Estimates for ideal, clean interfaces

According to surrogate r2SCAN+rVV10, TiIr3(100)/Ti2InN(0001) has an ideal work of separation of 6.65 J/m². According to surrogate r2SCAN+rVV10, Ti2N(210)/BaMg2Bi2(10-11) (remark: this method failed a lab check: work of separation) has an ideal work of separation of 1.5 J/m².